Approximate values from a learned model for known or invented materials (not calculations):

ML-r²SCAN+rVV10 run on MgZnSnSe4 (Ama2, orthorhombic) finished: κL (avg., isotopically pure, 300 K, r2SCAN-BTE) = 4.5 W/m-K
ML-r2SCAN run on Y2CdSiTeSeO8 (P-1, triclinic) finished: κL (avg., isotopically pure, 300 K, r2SCAN-BTE) = 2.13 W/m-K
ML-r²SCAN+rVV10 run on Ga5As4P (I-4, tetragonal), temperature: 300 finished: κL (avg., isotopically pure, 300 K, r2SCAN-BTE) = 36 W/m-K
ML-r2SCAN run on Ba3Mg6Ru5O19 (Pnma, orthorhombic), 300 K finished: lattice thermal conductivity κl in the absence of isotopic disorder = 3.12 W/m-K
ML-r²SCAN+U run on FeGe(AlO3)2 (P-1, triclinic), 300 K finished: lattice thermal conductivity κl in the absence of isotopic disorder = 17.4 W/m-K
ML-r2SCAN run on Li2CdO2 (P-3m1, trigonal) finished: κL (avg., isotopically pure, 300 K, r2SCAN-BTE) = 7.0 W/m-K
ML-r²SCAN+rVV10 run on Ba2GeTe2S2 (P21/m), at 300 K finished: lattice thermal conductivity κl in the absence of isotopic disorder = 1.13 W/m-K
ML-r²SCAN+rVV10 run on KNdO2 (R-3m, rhombohedral), 300 K finished: lattice thermal conductivity κl in the absence of isotopic disorder = 6.8 W/m-K